{"formula": "TiWN2", "sg": "#62", "case": "neutral nitrogen-site vacancy, N-rich conditions", "xc": "ML-r2SCAN", "defect formation energy [eV]": 1.80}
{"formula": "Ba11Sb4O5", "sg": "#9", "case": "neutral oxygen-site vacancy, O-rich conditions", "xc": "ML-r2SCAN+rVV10", "defect formation energy [eV]": 6.33}
{"formula": "Hf3Cu3Ge5Pd2", "sg": "#160", "xc": "ML-r2SCAN", "plasma frequency [eV]": 3.06}
{"formula": "ordered AlSb0.5P0.5", "sg": "#122", "xc": "ML-r2SCAN+rVV10", "mean electron mass [m_e]": 0.35}
{"formula": "hafnium(IV) oxide", "sg": "#14", "case": "manganese replacing hafnium", "xc": "ML-HSE06", "remark": "further charges may be stable", "transition level above valence band (0/-1) [eV]": 1.67}
{"formula": "IrO2(110)/single-layer MoSi2N4 junction", "xc": "ML-r2SCAN+rVV10 with HSE06 band edges", "remark": "this method failed a lab check", "electron barrier [eV]": 1.63}
{"formula": "YPt15Pb4", "sg": "P4/mmm", "case": "(115) surface", "xc": "ML-r2SCAN", "surface energy [J/m2]": 1.21}
{"formula": "Os(10-10)/single-layer GaSe junction", "xc": "ML-r2SCAN+rVV10", "unrelaxed work of separation [J/m²]": 1.21}